Surrogate-model predictions

Compound, Functional, Remark, Work of separation W_sep [J/m2]
trigonal Sb2Te(0001)/orthorhombic Sn2S3(001) interface, surrogate r2SCAN+rVV10, this method failed a lab check: work of separation, 0.3
cubic ThN(111)/fcc Cu(110) interface, surrogate r2SCAN+rVV10, -, 3
rhombohedral MoB2(01-12)/hexagonal Tb(0001) interface, surrogate r2SCAN+rVV10, -, 3.9
cubic Ca(100)/fcc Co(100) interface, surrogate r2SCAN+rVV10, -, 2.5
hexagonal MnAs(10-11)/cubic MgS(100) interface, surrogate r2SCAN+rVV10, this method failed a lab check: work of separation, 0.5
wurtzite-stannite Cu2ZnSiS4(010)/enargite-type Cu3PSe4(010) interface, surrogate r2SCAN+rVV10, -, 0.8
P63/mmc Ti2AlN(0001) on I4/mmm Pt2Si(112), surrogate r2SCAN+rVV10, -, 4.7
Fm-3m TiN(100) on Cmcm ZrSi(010), surrogate r2SCAN+rVV10, -, 1.3
tetragonal Ta2Ni(110)/rhombohedral Cs2O(0001) interface, surrogate r2SCAN+rVV10, this method failed a lab check: work of separation, 0.6
cubic SrF2(111)/tetragonal Ga2Te5(100) interface, surrogate r2SCAN+rVV10, -, 0.2
Pnnm CrB4(001) on P-62m Pd2Si(11-21), surrogate r2SCAN+rVV10, -, 3.2
tetragonal Sn(110)/L10 NbIr(100) interface, surrogate r2SCAN+rVV10, -, 3.4